Estimated by a model fitted to DFT

| Formula | Theory | Remark | Interfacial work of separation [J m-2] |
|---|---|---|---|
| FeSi-type RhSi(110) covered by Bi(0001) | ML-estimated r²SCAN+rVV10 | this method has passed no lab check, and failed one on pairs that react | 0.91 |
| HoRh(110) with a Ni3Sn4(001) overlayer | ML-estimated r²SCAN+rVV10 | - | 2.5 |
| BiOCl(001) with a NdMg2(100) overlayer | ML-estimated r²SCAN+rVV10 | this method failed a lab check: work of separation | 1.08 |
| Si2N2O(110) with a LaPb3(110) overlayer | ML-estimated r²SCAN+rVV10 | this method failed a lab check: work of separation | 1.73 |
| P63/mmc Sm(0001) on Ccce AuSn4(001) | ML-estimated r²SCAN+rVV10 | - | 2.41 |
| Pm-3m NdHg(111) on R-3c Al2O3(0001) | ML-estimated r²SCAN+rVV10 | this method failed a lab check: work of separation | 1.82 |
| Be(10-11) with a GdSb(100) overlayer | ML-estimated r²SCAN+rVV10 | - | 1.57 |
| Cmc21 MoP2(021) on P42/mmc PtS(110) | ML-estimated r²SCAN+rVV10 | this method failed a lab check: work of separation | 1.91 |
| Ba5Ta4O15(0001) with a LaPt2(111) overlayer | ML-estimated r²SCAN+rVV10 | this method failed a lab check: work of separation | 2.03 |
| CsAgO(100) with an AuZn(111) overlayer | ML-estimated r²SCAN+rVV10 | this method failed a lab check: work of separation | 0.73 |
| RbHoSe2(0001) with an Al5C3N(0001) overlayer | ML-estimated r²SCAN+rVV10 | - | 0.21 |
| Nb21S8(110) with a Re(10-10) overlayer | ML-estimated r²SCAN+rVV10 | - | 4.57 |
| rhombohedral MoS2(0001) with a KNdS2(0001) overlayer | ML-estimated r²SCAN+rVV10 | - | 0.26 |
| Pm-3m Cu3Au(110) on I-43d Bi4Si3O12(110) | ML-estimated r²SCAN+rVV10 | this method failed a lab check: work of separation | 1.01 |
| CoCr2O4(110) with a Ca2Al2O5(010) overlayer | ML-estimated r²SCAN+rVV10 | - | 2.03 |
| β-W(100) with a NbGe2(10-10) overlayer | ML-estimated r²SCAN+rVV10 | - | 4.81 |
| ScNi2(100) with a V3Ge(111) overlayer | ML-estimated r²SCAN+rVV10 | - | 4.03 |
| hexagonal CuAlO2(10-10) with a ZrCoBi(110) overlayer | ML-estimated r²SCAN+rVV10 | - | 0.92 |
| Tm(0001) with a RhSi(100) overlayer | ML-estimated r²SCAN+rVV10 | - | 3.76 |
| BaF2(111) with a Nb5N6(0001) overlayer | ML-estimated r²SCAN+rVV10 | this method failed a lab check: work of separation | 1.02 |
| ZnSe(110) with a CaHBr(001) overlayer | ML-estimated r²SCAN+rVV10 | - | 0.25 |
| X2 oxyorthosilicate-type Y2SiO5(−111) covered by Nb(110) | ML-estimated r²SCAN+rVV10 | this method failed a lab check: a work of adhesion's change between two substrates | 1.5 |
| CaCl2(100) with a monoclinic Al2O3(100) overlayer | ML-estimated r²SCAN+rVV10 | - | 0.19 |
| Si(100) with a CaGe2O5(010) overlayer | ML-estimated r²SCAN+rVV10 | - | 1.5 |